Machine-learning estimates for materials that may not exist (not simulated directly).

Compound & Symmetry & System & Functional & Result \\
\hline
Sr2FeCr3O8 & Pmm2 & at 300 K & ML-r2SCAN+U & isochoric heat capacity 2.6 MJ/(m³ K) \\
Ni3Ag2Sn2 & R-3m & - & ML-r²SCAN & interband ε2 (0.75 eV) 29 \\